Rough figures, taken from calculations and perturbed at random

- zinc-blende GaAs, Ga on As's site next to Zn on Ga's site: approximate HSE06 ε(+1/0) above the valence band maximum 0.14 eV
- Y2O3, interstitial Cu atoms in the +1 charge state, bixbyite: approximate r2SCAN (remark: The test that the top is a first-order saddle didn't settle) hopping barrier for long-range diffusion (in all three dimensions) 1.19 eV
- hexagonal GaN, interstitial N next to interstitial N: approximate HSE06 fixed-charge binding energy for N_i(+1) + N_i(+1) → N_i–N_i(+2) 1.27 eV
- Al2O3 (R-3c), Si interstitial [0], corundum: approximate HSE06 migration barrier (within the (0 0 1) plane) 2.48 eV
- baddeleyite (ZrO2), nearest-neighbour pair of one Mg atom in place of a host Zr atom and interstitial H: approximate HSE06 (remark: the host may rearrange around Mg_Zr–H_i(+1)) binding energy for Mg_Zr(0) + H_i(+1) → Mg_Zr–H_i(+1) 0.27 eV
- ferroelectric orthorhombic HfO2, complex of a single Zr atom replacing Hf and Sc occupying one Hf site at nearest-neighbour separation: approximate HSE06 complex binding energy with E_F at mid-gap 0.13 eV
- β-Ga2O3, nearest-neighbor pair of zirconium substituting for gallium and substitutional chlorine on the oxygen sublattice: approximate HSE06 binding energy with the Fermi level at mid-gap -0.6 eV
- litharge-type SnO, interstitial La atoms, q = +3: approximate r2SCAN (remark: In r2SCAN a form with the displaced host atom further from the guest, or the host further rearranged, lies up to 0.3 eV below the lowest compact form) migration barrier (within the (0 0 1) plane) 1.76 eV
- MoS2 (P63/mmc), Pt(i) in the 0 charge state, bulk 2H: approximate HSE06 (remark: r2SCAN's barrier changed by -0.10 eV from the smaller supercell to the larger, so it may not be converged in the cell's size) energy barrier for diffusion (excluding formation) (within the (0 0 1) plane) 0.69 eV
- 4H-SiC, first-neighbour pair formed by the V_Si defect and the Ga_Si substitutional defect: approximate HSE06 (remark: Ga_Si–v_Si(-1) can rearrange into a lower defect; Ga_Si–v_Si can rearrange into a lower defect; v_Si can rearrange into a lower defect) binding energy evaluated at mid-gap -0.65 eV
- zinc-blende InP, one C atom in place of a host P atom directly beside the Mg-on-In substitution: approximate HSE06 (-1/-2) level measured from the valence band maximum 0.62 eV
- GaP (F-43m), Mg_Ga + V_Ga complex, q = -4, zinc-blende: approximate r2SCAN (remark: The guest and the vacancy have formal charges of one sign, so they may repel, and be kept together only by the definition; In r2SCAN a form with the empty site further from the guest, or the host further rearranged, lies up to 0.3 eV below the lowest compact form; The r2SCAN search in 216 sites also met a path whose top is at only about 1.8 eV) rate-limiting migration barrier (in all three dimensions) 2.02 eV